Estimated by a model fitted to DFT

m-hafnium oxide, Li replacing Hf paired with Ta replacing Hf (Li_Hf–Ta_Hf) / surrogate hybrid DFT (HSE06) (remark: shallow levels aren't counted) / (2−/0) defect level below the bottom of the conduction band: 4.2 eV
alpha-gallium nitride, F replacing N paired with an O interstitial defect (F_N–O_i) / surrogate hybrid DFT (HSE06) (remark: shallow levels aren't counted) / (0/2+) defect level below the bottom of the conduction band: 2.41 eV
monoclinic zirconia, Sb replacing Zr paired with Ta replacing Zr (Sb_Zr–Ta_Zr) / ML-estimated hybrid DFT (HSE06) (remark: shallow levels aren't counted) / (−/0) defect level below the bottom of the conduction band: 0.47 eV
corundum (alumina), Fe replacing Al paired with Hf replacing Al (Fe_Al–Hf_Al) / ML-estimated hybrid DFT (HSE06) (remark: shallow levels aren't counted) / (0/+) defect level below the bottom of the conduction band: 4.68 eV